Surrogate-model predictions

ML-predicted HSE06 hybrid DFT run on monoclinic O2Zr (space group P21/c, monoclinic), Ta–P defect pair (TaZr–PO) finished: binding energy of the complex for (P_O-Ta_Zr)[6+] from P_O[5+] + Ta_Zr[+] (positive if bound) = -0.68 eV
ML-estimated HSE06 hybrid DFT run on beta-Ga2O3 (space group C2/m), Ba on Ga's site next to Ba on Ga's site (remark: shallow levels aren't counted) finished: (0/−) charge transition level above the VBM = 1.47 eV
ML-predicted HSE06 hybrid DFT run on ordered Hf0.5Zr0.5O2 (space group Pc, monoclinic), S–Ca defect pair (SO–CaZr), ordered alloy structure (remark: shallow levels aren't counted) finished: (0/2−) charge transition level above the VBM = 2.57 eV
surrogate r2SCAN meta-GGA run on InP (space group F-43m), Zr migration by the interstitial mechanism, zinc-blende, charge +2 finished: migration barrier = 1.48 eV
surrogate HSE06 hybrid DFT run on HfSiO4 (space group I41/amd), Sn on Hf's site next to a vacancy of O finished: binding energy of the complex for (Sn_Hf-V_O)[2+] from Sn_Hf[0] + V_O[2+] (positive if bound) = 0.31 eV
estimated HSE06 hybrid DFT run on alpha-Ge, Sb–Nb defect pair (SbGe–NbGe) (remark: shallow levels aren't counted) finished: (2+/0) charge transition level above the VBM = 0.33 eV
ML-estimated HSE06 hybrid DFT run on wurtzite AlN (space group P63mc, hexagonal), Mo–B defect pair (MoAl–BAl) finished: binding energy of the complex for (B_Al-Mo_Al)[2+] from B_Al[0] + Mo_Al[2+] (positive if bound) = 0.34 eV
surrogate HSE06 hybrid DFT run on diamond cubic Si (space group Fd-3m), O on Si's site next to Ti on Si's site (remark: shallow levels aren't counted) finished: (+/0) charge transition level above the VBM = 0.39 eV
ML-estimated HSE06 hybrid DFT run on B4 OZn, Li–Te defect pair (Li_i–Te_O) finished: binding energy of the complex for (Te_O-Li_i)[2+] from Te_O[+] + Li_i[+] (positive if bound) = -0.04 eV
ML-estimated HSE06 hybrid DFT run on rutile GeO2 (space group P42/mnm, tetragonal), Fe–Ca defect pair (FeGe–CaGe) finished: binding energy of the complex for neutral pair from neutral constituents (positive if bound) = 1.18 eV
estimated HSE06 hybrid DFT run on B1 MgO, Sr–Sc defect pair (SrMg–ScMg) finished: binding energy of the complex for (Sc_Mg-Sr_Mg)[+] from Sc_Mg[+] + Sr_Mg[0] (positive if bound) = -0.01 eV
surrogate HSE06 hybrid DFT run on zinc-blende Si0.5Ge0.5, Zr–As defect pair (ZrGe–AsSi), ordered alloy structure finished: binding energy of the complex for (As_Si-Zr_Ge)[+] from As_Si[+] + Zr_Ge[0] (positive if bound) = 0.36 eV
ML-predicted HSE06 hybrid DFT run on monoclinic HfO2, Mn–Sc defect pair (Mn_i–Sc_Hf) finished: binding energy of the complex for (Sc_Hf-Mn_i)[+] from Sc_Hf[−] + Mn_i[2+] (positive if bound) = 0.87 eV
ML-HSE06 hybrid DFT run on h-BN (space group P63/mmc, hexagonal), Be–Re defect pair (Be_i–Re_B) (remark: shallow levels aren't counted) finished: (+/0) charge transition level above the VBM = 3.33 eV
surrogate HSE06 hybrid DFT run on bixbyite In2O3 (space group Ia-3), La on In's site next to interstitial Ni finished: binding energy of the complex for Fermi level at the host's own trapped hole's level (positive if bound) = -0.1 eV
ML-HSE06 hybrid DFT run on cubic Sc2O3 (space group Ia-3), Ti on Sc's site next to interstitial Cu (remark: shallow levels aren't counted) finished: (+/0) charge transition level above the VBM = 4.43 eV